Estimates, from a fitted model

Table. ML-estimated high-frequency permittivity.
CoMoS3, 12.8
Au2.19Si0.81O4, 6.2
LiP1.25As0.75CrO7, 3.05
Lu2Te4SO14, 3.85
Na0.7H0.3N3, 2.53
Sr2Mg2Tm12O22 [R-3m, no. 166], 3.70
K6Cd11Te8Se6, 5.7
Al2B2CaO7, 2.33